Calculated results with some random noise added

Cu atom at an interstitial site in charge state +1 in SiC (4H) was studied in approximate r2SCAN, where its migration barrier (in all three dimensions) equals 1.53 eV.
The 1NN complex of the V_O defect with a single Si atom replacing Hf in ferroelectric orthorhombic HfO2 was studied in approximate HSE06, where its binding energy of the complex formed via Si_Hf(-2) + v_O(0) → Si_Hf–v_O(-2) equals 0.95 eV.
The nearest-neighbour configuration of Al on the Ga sublattice and a single Mg atom replacing Ga in α-GaN was studied in approximate HSE06, where its transition level below conduction band (0/-1) equals 2.77 eV.
Substitutional titanium on the hafnium sublattice in Hf0.5Zr0.5O2 in hafnia's polar orthorhombic form, with Hf and Zr in alternate (001) planes was studied in approximate HSE06, where its distance of the +1/0 level below the conduction band equals 4.9 eV.